Estimates, from a fitted model

# ML-estimated bulk modulus [GPa]; ML-estimated highest phonon frequency [cm⁻¹]; ML-estimated room-temperature thermal conductivity [W/(m K)]; ML-estimated Debye temperature θ_D [kelvins]; ML-estimated heat of formation [eV/at.]
InAsO4 (indium arsenate) | 90 960 10.6 395 -1.69
HfGa2O5 | 170 840 5.6 479 -2.81
Fe0.28Co0.72 (No. 225) | 170 290 109 447 -0.07
NdAl0.93Ge0.9604Sb0.0196 | 80 340 2.81 392 -0.76
Ho2Se3 (holmium(III) selenide) | 60 210 1.98 228 -2.10
AlF7Fe2 | 90 660 2.94 480 -3.03
Ti3Si0.58Ge0.42C2 | 170 680 32.1 738 -0.90
SrZn3B | 63 440 19.4 316 -0.22
CaHgO6Si2 | 100 1000 2.93 421 -2.72
CePtGe4Si2 | 100 360 13.3 301 -0.50
V3Cl | 140 360 12.8 415 -0.59
Si4Rh5 | 210 430 16.8 428 -0.77
Na2Bi0.15Ir0.85O3 | 80 630 2.62 338 -1.44
Cr2W3O12 (No. 148) | 74 990 4.34 375 -2.22
Ca2YbBi2 | 39 180 1.64 181 -1.02
Ag2Cu(CO3)2 | 56 1600 1.32 266 -1.02
Tl2NaGaF6 (No. 225) | 47 500 0.99 241 -2.52
K2Cd3Te3.8Se0.2 | 21 180 0.57 140 -0.77
P2Te3 | 28 330 1.65 176 0.04
W0.3Ru0.7 | 320 250 27.1 429 -0.05
CeAl6 | 80 390 28.6 407 -0.31
Ba2RhF7 | 53 590 1.41 264 -3.28
NaGaSiS4 | 28 540 1.69 272 -1.05
Ba2YAlO5 | 100 800 1.92 390 -3.44